Crystal  Space group  Case  Theory  Remark  Result
(111)-oriented MgIr3C surface  Pm-3m  -  ML-r2SCAN meta-GGA  -  work function 5.19 eV
(0001)-oriented Fe4ZnGaC2 surface  P-6m2  -  ML-r2SCAN meta-GGA  -  work function 4.69 eV
(001)-oriented SiTiO4 surface  C2/m  -  an ML model of the study of adsorption in HSE06+D4 (starting from r2SCAN's structures)  -  adsorption energy of H2O by HSE06+D4 -0.98 eV
amorphous Hf52B48 oxynitride with 10% N  -  -  ML-r2SCAN+rVV10  a learned potential made the glass  density 6.55 g/cm³
a-Pb0.48Bi0.23Te0.2Ba0.09O1.315  -  -  ML-r2SCAN meta-GGA  a learned potential made the glass  static dielectric constant 18.3
Bi2FePtO6  P-1  -  ML-r2SCAN meta-GGA  -  mean electron mass 0.89 electron masses
CaMnSiS4  P21  calculated at 300 K  ML-r2SCAN+rVV10  -  isotopically pure lattice thermal conductivity 1.05 W/(m K)
YCu2ScS4  R3  -  ML-HSE06 hybrid DFT  -  estimated band gap 2.26 eV
Sr3B2N4  C2/c  -  ML-r2SCAN meta-GGA  -  estimated band gap 2.77 eV
a-ZrYOxNy (Zr:Y = 60:40, O:N = 76:24)  -  -  ML-r2SCAN with HSE06's shift  a learned potential made the glass; this method failed a lab check  estimated Tauc gap 3.57 eV
cadmium telluride  F-43m  N_Te, growth conditions most conducive to defect formation  ML-r2SCAN+rVV10 with HSE06 band edges  further charges may be stable  formation energy with Fermi level in mid gap 2.89 eV
Rb2Pd3Se4  Fmmm  at 300 K  ML-r2SCAN+rVV10  -  isotopically pure lattice thermal conductivity 1.42 W/(m K)
(110)-oriented Y3InN surface  Pm-3m  -  ML-r2SCAN+rVV10  -  work function 2.75 eV
Pd3Sn(111) (Pm-3m)/Si2CN4(100) (Aea2) interface  -  -  ML-r2SCAN+rVV10 with HSE06 band edges  this method failed a lab check  electron barrier 3.71 eV
BaO(100) (Fm-3m) deposited on TiPtGe(110) (F-43m)  -  -  ML-r2SCAN+rVV10  this method failed a lab check  work of separation 1.55 J/m²
Na7Y7Np2C14O47  Pmc21  -  ML-r2SCAN meta-GGA  -  hole mass 48 m_e
Mg8TaGaFeCoPt3  Pmmn  -  ML-r2SCAN meta-GGA  -  plasma frequency 2.65 eV
TiRh4SnBi2  I4/mmm  -  ML-r2SCAN meta-GGA  -  resistivity at 300 K 34.1 μΩ cm
a-W0.23Sb0.33Se0.44  -  -  ML-r2SCAN meta-GGA  a learned potential made the glass  static dielectric constant 21.7
AlZnCd4H8Ru3  P4/nmm  -  ML-r2SCAN meta-GGA  -  bulk modulus 114 GPa
Pa-3 PdSb2(110) on Fm-3m Mg2Ge(111)  -  -  ML-r2SCAN+rVV10 with HSE06 band edges  this method failed a lab check  electron barrier 0.29 eV
Y16Mg2WC3  P-4m2  (112) surface  ML-DFT (PBEsol)  -  work function 3.10 eV
FrAsH  C2/m  -  ML-r2SCAN+rVV10  -  shear modulus 6.1 GPa
a-B0.8Dy0.2O1.5 on a GaN substrate  -  -  ML-r2SCAN with hybrid band edges  a learned potential made the glass; this method failed a lab check; 4f levels left out  electron barrier 3.79 eV
a-SiO2/crystalline TiYN2 interface  -  -  ML-r2SCAN meta-GGA  a learned potential made the glass; this method failed a lab check  effective work function 3.12 eV
NiNb3O  P4/mmm  -  ML-DFT (PBEsol)  -  shear modulus 79 GPa
Sn(101)/1L Sb2Te3 junction  -  -  ML-r2SCAN+rVV10 with HSE06 band edges  this method failed a lab check  electron barrier -0.15 eV
Pt3Te4(0001) (R-3m)/CaGa4O7(20-1) (C2/c) interface  -  -  ML-r2SCAN+rVV10 with HSE06 band edges  this method failed a lab check  electron barrier 2.20 eV
(401)-oriented Fe2RhPd5 surface  Pbam  -  ML-r2SCAN meta-GGA  -  surface energy 1.82 J/m²
K3Te2Se2  R-3m  -  ML-DFT (PBEsol)  -  bulk modulus 16.2 GPa
HfC(110) (rock salt structure) covered by Rh(001)  -  -  ML-r2SCAN+rVV10  this method failed a lab check  work of separation 5.24 J/m²
In0.9375Al0.0625As0.9375Sb0.0625/Al0.625Ga0.375As0.8125Sb0.1875 heterostructure, strained to Al0.3125Ga0.6875P (001)  -  -  ML-HSE06 with spin–orbit coupling  this method failed a lab check  electron barrier from the first layer into the second 0.59 eV